| Compound | Space group | Method | Remark | Result |
|---|---|---|---|---|
| KNdS2 (0001) on top of MgAl2C2 (0001) | - | ML-r²SCAN+rVV10 | this method failed a lab check | separation work 0.18 J/m2 |
| GaV2O4 | Cm | ML-HSE06, on the structure from r²SCAN+U | - | electronic contribution to the dielectric constant 5.93 |